Estimated by a model fitted to DFT

At the estimated HSE06 hybrid DFT level, Li on Al's site next to a vacancy of O in alpha-Al2O3 (R-3c) shows a complex binding energy (Li_{Al}²⁻ + Va_{O}⁰ → (Li_{Al}-Va_{O})²⁻, positive = bound) of 0.24 eV.

According to ML-estimated HSE06 hybrid DFT, the Nb_{Zr}-Zn_{Zr} complex in monoclinic ZrO2 (remark: shallow levels aren't counted) has a (-/0) charge transition level above the VBM of 1.03 eV.

According to surrogate r2SCAN meta-GGA, Zn migration by the vacancy mechanism in TiSi2 (Fddd) (C54, on Si's site, paired with a vacancy of Si) has a migration barrier of 1.03 eV.

At the estimated HSE06 hybrid DFT level, the Ga_{Hf}-Ga_{Si} complex in hafnon (HfSiO4) shows a complex binding energy (Ga_{Hf}⁺ + Ga_{Si}⁰ → (Ga_{Hf}-Ga_{Si})⁺, positive = bound) of 0.86 eV.